At the ML-r2SCAN+rVV10 level, Si₀.₅₅Ta₀.₂₄B₀.₂₁O₂.₀₁₅ glass (remark: a learned potential made the glass) shows a Young modulus of 58 GPa.

According to ML-r2SCAN+rVV10, amorphous P56Nb29Co15 oxide (remark: a learned potential made the glass) has a Young modulus of 59 GPa.

At the ML-r2SCAN+rVV10 level, amorphous In68Sn19Ga13 oxide (remark: a learned potential made the glass) shows a Young modulus of 113 GPa.

At the ML-r2SCAN+rVV10 level, La₀.₄₉Zr₀.₃₈Hf₀.₁₃O₁.₇₅₅ glass (remark: a learned potential made the glass) shows a Young modulus of 104 GPa.

At the ML-r²SCAN level, Co₀.₇₁Zr₀.₁₅Ca₀.₁₄ glass (remark: a learned potential made the glass; the modulus is about 15% above a fully relaxed glass's) shows a Young modulus of 86 GPa.

According to ML-r2SCAN+rVV10, amorphous Al57Si32Ni7La4 oxide (remark: a learned potential made the glass) has a Young modulus of 108 GPa.

At the ML-r2SCAN+rVV10 level, Sn₀.₀₉Te₀.₃₉Se₀.₅₂ glass (remark: a learned potential made the glass) shows a Young modulus of 16.9 GPa.

At the ML-r²SCAN level, Co₀.₆₈Fe₀.₁₈Ta₀.₁₄ glass (remark: a learned potential made the glass; the modulus is about 15% above a fully relaxed glass's) shows a Young modulus of 167 GPa.

According to ML-r2SCAN+rVV10, amorphous In46B33Zr21 oxide (remark: a learned potential made the glass) has a Young modulus of 98 GPa.

At the ML-r2SCAN+rVV10 level, Ta₀.₆₆Zr₀.₃₄O₂.₃₃ glass (remark: a learned potential made the glass) shows a Young modulus of 104 GPa.

At the ML-r2SCAN+rVV10 level, ZrSiLaOxNy glass (Zr:Si:La = 44:31:25, O:N = 34:66) (remark: a learned potential made the glass) shows a Young modulus of 125 GPa.

At the ML-r2SCAN+rVV10 level, In₀.₁₇Te₀.₈₃ glass (remark: a learned potential made the glass) shows a Young modulus of 21.3 GPa.

At the ML-r2SCAN+rVV10 level, amorphous Si88Zr12 oxynitride with 14% N (remark: a learned potential made the glass) shows a Young modulus of 87 GPa.

At the ML-r²SCAN level, Co₀.₇₂W₀.₂₃Mo₀.₀₅ glass (remark: a learned potential made the glass; the modulus is about 15% above a fully relaxed glass's) shows a Young modulus of 185 GPa.

According to ML-r2SCAN+rVV10, amorphous Ta45Pt37Hf18 oxide (remark: a learned potential made the glass) has a Young modulus of 92 GPa.

At the ML-r2SCAN+rVV10 level, Ge₀.₃₇Te₀.₁₈S₀.₄₅ glass (remark: a learned potential made the glass) shows a Young modulus of 22.3 GPa.

At the ML-r2SCAN+rVV10 level, amorphous Hf59Al21Zr20 oxide (remark: a learned potential made the glass) shows a Young modulus of 150 GPa.

At the ML-r2SCAN+rVV10 level, W₀.₅Nb₀.₅O₂.₇₅ glass (remark: a learned potential made the glass) shows a Young modulus of 42.4 GPa.

At the ML-r2SCAN+rVV10 level, amorphous Hf67Ge20Si13 oxide (remark: a learned potential made the glass) shows a Young modulus of 117 GPa.

At the ML-r2SCAN+rVV10 level, amorphous Ge50Sb14Se20Nb16 (remark: a learned potential made the glass) shows a Young modulus of 58 GPa.

At the ML-r2SCAN+rVV10 level, amorphous Si35W33La32 oxide (remark: a learned potential made the glass) shows a Young modulus of 51.3 GPa.

According to ML-r2SCAN+rVV10, Hf₀.₄₆Sc₀.₂₉Nb₀.₂₅O₁.₉₈ glass (remark: a learned potential made the glass) has a Young modulus of 127 GPa.

According to ML-r2SCAN+rVV10, HfLaZrOxNy glass (Hf:La:Zr = 49:42:9, O:N = 64:36) (remark: a learned potential made the glass) has a Young modulus of 109 GPa.

At the ML-r2SCAN+rVV10 level, amorphous N58Si22H20 at 1.728 g/cm³ (remark: a learned potential made the glass) shows a Young modulus of 82 GPa.